monoclinic Pt3BiMn4O12 (space group Pm) / ML-r²SCAN+U / bulk modulus B0: 178 GPa
triclinic NaNb7InTe2Mo (space group P1) / ML-r²SCAN+rVV10 / bulk modulus B0: 84 GPa
tetragonal Li10Mg3Cd7N10 (space group P-4m2) / ML-r²SCAN / bulk modulus B0: 103 GPa
monoclinic Ni2Ge3O8 (space group P2_1/c) / ML-r²SCAN+U / bulk modulus B0: 151 GPa